Machine-learning estimates, not calculations

## diamond cubic silicon in Fd$\bar{3}$m, nearest-neighbor $\mathrm{S_{Si}}$–$\mathrm{Cu_{i}}$ pair
ML-HSE06 results
complex binding energy for $\mathrm{S_{Si}}^{0}$ + $\mathrm{Cu_{i}}^{+}$ -> ($\mathrm{S_{Si}}$–$\mathrm{Cu_{i}}$)$^{+}$ (energy released on pairing): 0.94 eV

## zinc telluride (ZnTe) in F$\bar{4}$3m, nearest-neighbor $\mathrm{Cl_{Te}}$–$\mathrm{Cu_{i}}$ pair
ML-predicted HSE06 results
complex binding energy for $\mathrm{Cl_{Te}}^{+}$ + $\mathrm{Cu_{i}}^{+}$ -> ($\mathrm{Cl_{Te}}$–$\mathrm{Cu_{i}}$)$^{2+}$ (energy released on pairing): -0.06 eV

## ZB indium(III) phosphide, nearest-neighbor $\mathrm{Ga_{P}}$–$\mathrm{Ni_{i}}$ pair
surrogate HSE06 results
remark: shallow levels aren't counted
(+/0) charge transition level below the CBM: 0.9 eV

## bixbyite indium(III) oxide in Ia$\bar{3}$, nearest-neighbor $\mathrm{C_{O}}$–$\mathrm{Cr_{i}}$ pair
surrogate HSE06 results
remark: shallow levels aren't counted
(4+/2+) charge transition level below the CBM: 0.77 eV

## hafnia (HfO$_2$) in Pca2$_1$, nearest-neighbor $\mathrm{Sr_{Hf}}$–$\mathrm{Na_{i}}$ pair
ML-HSE06 results
complex binding energy for E$_F$ at the CBM (energy released on pairing): 0.28 eV

## hexagonal germania, nearest-neighbor $\mathrm{S_{O}}$–$\mathrm{S_{O}}$ pair
ML-estimated HSE06 results
complex binding energy for E$_F$ at midgap (energy released on pairing): 0.17 eV

## zinc-blende ZnSe in F$\bar{4}$3m, interstitial Cu diffusion, q=+2
surrogate r²SCAN results
migration barrier: 0.46 eV

## ZrO2 in P21/c, Lu migration by the vacancy mechanism, monoclinic, on Zr's site, paired with a vacancy of Zr, charge -5
surrogate r²SCAN results
migration barrier: 2.59 eV

## wurtzite zinc(II) oxide, nearest-neighbor $\mathrm{Cl_{O}}$–$\mathrm{P_{O}}$ pair
ML-predicted HSE06 results
remark: shallow levels aren't counted
(+/0) charge transition level above the VBM: 1.13 eV

## alpha-aluminum oxide, nearest-neighbor $\mathrm{In_{Al}}$–$\mathrm{Si_{Al}}$ pair
ML-predicted HSE06 results
remark: shallow levels aren't counted
(-/3-) charge transition level above the VBM: 7.62 eV

## wurtzite gallium(III) nitride, nearest-neighbor $\mathrm{La_{Ga}}$–$\mathrm{La_{Ga}}$ pair
ML-estimated HSE06 results
remark: shallow levels aren't counted
(+/0) charge transition level above the VBM: 0.31 eV

## YF3 in Pnma, Co migration by the interstitial mechanism, orthorhombic, charge +3
ML-predicted r²SCAN results
migration barrier: 2.08 eV

## sinoite (disilicon dinitride oxide), nearest-neighbor $\mathrm{Mg_{Si}}$–$\mathrm{N_{O}}$ pair
estimated HSE06 results
remark: shallow levels aren't counted
(-/2-) charge transition level above the VBM: 2.95 eV

## monoclinic gallium(III) oxide, nearest-neighbor $\mathrm{F_{O}}$–$\mathrm{Ga_{i}}$ pair
ML-predicted HSE06 results
complex binding energy for E$_F$ at midgap (energy released on pairing): -1.16 eV

## garnet Y$_3$Al$_5$O$_{12}$ in Ia$\bar{3}$d, interstitial Ta diffusion, q=+2
ML-predicted HSE06 results
migration barrier: 1.27 eV

## TiO2 in P42/mnm, Ge migration by the interstitial mechanism, rutile, charge 0
ML-predicted r²SCAN results
migration barrier: 0.97 eV

## bcc niobium metal in Im$\bar{3}$m, interstitial N diffusion
ML-predicted r²SCAN results
migration barrier: 1.25 eV

## zinc-blende SiGe in F-43m, As on Ge's site next to N on Si's site, an ordered alloy
ML-predicted HSE06 results
complex binding energy for $\mathrm{As_{Ge}}^{+}$ + $\mathrm{N_{Si}}^{-}$ -> ($\mathrm{As_{Ge}}$–$\mathrm{N_{Si}}$)$^{0}$ (energy released on pairing): 1.15 eV

## w-aluminum nitride, nearest-neighbor $\mathrm{La_{Al}}$–$\mathrm{Sn_{Al}}$ pair
estimated HSE06 results
complex binding energy for $\mathrm{La_{Al}}^{+}$ + $\mathrm{Sn_{Al}}^{+}$ -> ($\mathrm{La_{Al}}$–$\mathrm{Sn_{Al}}$)$^{2+}$ (energy released on pairing): -0.3 eV

## MgO in Fm-3m, interstitial F next to interstitial O
surrogate HSE06 results
complex binding energy for E$_F$ at the CBM (energy released on pairing): -0.16 eV

## alpha-quartz silicon dioxide, nearest-neighbor $\mathrm{C_{O}}$–$\mathrm{Ca_{Si}}$ pair
ML-predicted HSE06 results
complex binding energy for $\mathrm{C_{O}}^{2+}$ + $\mathrm{Ca_{Si}}^{0}$ -> ($\mathrm{C_{O}}$–$\mathrm{Ca_{Si}}$)$^{2+}$ (energy released on pairing): 7.65 eV

## 4H-silicon carbide, nearest-neighbor $\mathrm{P_{Si}}$–$\mathrm{Pd_{Si}}$ pair
surrogate HSE06 results
complex binding energy for neutral pair from neutral constituents (energy released on pairing): 2.52 eV

## CuAu-type In$_{0.5}$Ga$_{0.5}$As, nearest-neighbor $\mathrm{Si_{Ga}}$–$\mathrm{Be_{i}}$ pair, an ordered alloy
ML-estimated HSE06 results
remark: shallow levels aren't counted
(3+/+) charge transition level above the VBM: 0.28 eV

## zinc-blende gallium antimonide in F$\bar{4}$3m, interstitial N diffusion, q=-2
ML-predicted r²SCAN results
migration barrier: 1.14 eV

## YOF in R-3m, Sb migration by the vacancy mechanism, rhombohedral, on Y's site, paired with a vacancy of Y, charge -1
surrogate r²SCAN results
migration barrier: 3.45 eV

## cubic gallium(III) arsenide, nearest-neighbor $\mathrm{O_{As}}$–$\mathrm{Cu_{i}}$ pair
estimated HSE06 results
remark: shallow levels aren't counted
(2+/0) charge transition level above the VBM: 0.43 eV

## WSe2 in P63/mmc, B migration by the interstitial mechanism, bulk 2H, charge +3
surrogate r²SCAN results
migration barrier: 1.06 eV

## β-silicon nitride, nearest-neighbor $\mathrm{Nb_{Si}}$–$\mathrm{H_{i}}$ pair
ML-HSE06 results
complex binding energy for neutral pair from neutral constituents (energy released on pairing): 2.56 eV

## diamond (carbon), nearest-neighbor $\mathrm{Lu_{C}}$–$\mathrm{Cu_{i}}$ pair
surrogate HSE06 results
complex binding energy for $\mathrm{Lu_{C}}^{+}$ + $\mathrm{Cu_{i}}^{+}$ -> ($\mathrm{Lu_{C}}$–$\mathrm{Cu_{i}}$)$^{2+}$ (energy released on pairing): 1.09 eV

## rock-salt titanium mononitride in Fm$\bar{3}$m, vacancy-mediated K diffusion on the Ti sublattice
estimated r²SCAN results
migration barrier: 3.6 eV

## IGZO (InGaZnO$_4$) in P2/m, nearest-neighbor $\mathrm{Ba_{Zn}}$–$\mathrm{P_{O}}$ pair, an ordered alloy
surrogate HSE06 results
complex binding energy for neutral pair from neutral constituents (energy released on pairing): 0.23 eV

## h-boron nitride, nearest-neighbor $\mathrm{La_{B}}$–$\mathrm{Cl_{i}}$ pair
ML-estimated HSE06 results
remark: shallow levels aren't counted
(+/0) charge transition level below the CBM: 2.16 eV